According to ML-HSE06 hybrid DFT, glassy silicon titanium lanthanum scandium oxynitride (Ti/(Si+Ti+La+Sc) = 0.36, La/(Si+Ti+La+Sc) = 0.11, Sc/(Si+Ti+La+Sc) = 0.06, N/(N+O) = 0.06) (remark: a learned potential made the glass) has an estimated gap with tail states of 4.00 eV.

According to ML-r2SCAN meta-GGA, Cl in the Mo matrix (T = 550 K) has a free energy of segregation to grain boundaries of -2.26 eV.

According to an ML model of a dielectric-dependent hybrid+SOC, β-In0.25Ga1.75O3/β-AlIn0.5Ga0.5O3 on β-AlGaO3(−201) (remark: this method failed a lab check) has an electron barrier from the first layer into the second of 0.29 eV.

At the ML-r²SCAN+rVV10 level, a (0 1 0)-oriented monoclinic PbZrO₃ surface (Cm) shows a surface energy of 1.25 J/m2.

According to ML-r2SCAN meta-GGA, a film of Lu₃Ga on SiO₂ (remark: a learned potential made the glass; this method failed a lab check) has an effective work function of 3.37 eV.

According to ML-r²SCAN+rVV10, TaN(101̄1) (P6̄2m) covered by cubic MgAu(110) (remark: this method failed a lab check) has a work of separation of 2.09 J/m².

At the ML-r2SCAN meta-GGA level, the palladium–calcium anti-site defect pair in orthorhombic Ca₂Pd₅Si₃ (Ibam) (charge: 0) shows an energy to exchange two nearby atoms of 2.22 eV.

At the ML-r2SCAN meta-GGA level, a (1 0 0)-oriented monoclinic CaBeB₄O₈ surface (P2₁) shows a surface energy of 0.95 J/m2.

According to ML-r²SCAN+U, orthorhombic GdMg₂₈Zn₂Co₃O₃₅ (P2₁2₁2₁) has an estimated band gap of 2.87 eV.

At the ML-r²SCAN+rVV10 level, orthorhombic NaHg₂GaTe₄ (Pmn2₁) shows a shear modulus of 9.8 GPa.

According to an ML model of a dielectric-dependent hybrid+SOC, the junction between SrHf₀.₅Ti₀.₅O₃ and CaHf₀.₂₅Sn₀.₇₅O₃, pseudomorphic on SrTiO₃(001) (remark: this method failed a lab check) has an electron barrier from the first layer into the second of 0.57 eV.

According to ML-r2SCAN meta-GGA, hexagonal YbCuGe (P6₃/mmc) has a resistivity at 300 K of 26.2 μΩ cm.

At the ML model of a dielectric-dependent hybrid+SOC level, the junction between SrGeO₃ and PbTiO₃, pseudomorphic on SrTiO₃(001) (remark: this method failed a lab check) shows an electron barrier from the first layer into the second of 1.29 eV.

According to ML-r²SCAN+rVV10, the phosphorene monolayer/1T-TaSe₂ interface has a unrelaxed work of separation of 0.30 J/m².

At the ML-HSE06+D3 level, monoclinic La₂Mg₂Ga₆Te₅Se (C2/c) shows an estimated band gap of 0.33 eV.

At the ML-r²SCAN+U level, monoclinic Ni₄TePd₈S₃O₂₄ (C2/c) shows a formation energy of -1.06 eV/atom.